Surrogate-model predictions

compound & method & remark & work of separation (WoS) [J/m^2] \\
\hline
MoN(10-10) on a CuInS₂(110) substrate & estimated r²SCAN+rVV10 & this method failed a lab check: work of separation & 1.82 \\
P-6m2 TaN(10-10) on Pmc21 ScAlN2(010) [wurtzite (10-10)] & estimated r²SCAN+rVV10 & this method failed a lab check: work of separation & 2.42 \\